Estimates for ideal, clean interfaces

Calculations on F-43m AlAs(111)A on R-3m RbLuSe2(0001) with surrogate r²SCAN+rVV10 yield an ideal work of separation of 0.32 J/m2.